| Crystal | Space group | Functional | Result |
|---|---|---|---|
| orthorhombic magnesium tungstate | #36 | ML-r2SCAN shifted to the HSE06 gap | limiting efficiency of a 0.5-micrometre-thick solar cell based on the direct absorption spectrum 0.4 % |
| MgAl2Se4 | Pnma | ML-r2SCAN+rVV10 | average sound speed v_avg 2.92 km/s |
| cubic As1 Rh1 Se1 | #198 | ML-r2SCAN | polaron binding energy for electrons 5 meV |
| hexagonal La5 Sn3 Y1 | #193 | ML-r2SCAN | cohesive energy with SOC 4.32 eV/atom |
| α-zinc molybdate | - | ML-r2SCAN | elastic stiffness constant C13 57 GPa |
| ScNiPtFe | F-43m | ML-r2SCAN | interband ε_2 at 0.5 eV 63 |
| triclinic C₂₆H₃₆N₄O₆ | #2 | ML-r2SCAN + spin-orbit coupling | conduction-band spin splitting 0.0 meV |
| NbGaMo15SeO42 | P42nm | ML-r2SCAN | μ_0M 0.007 T |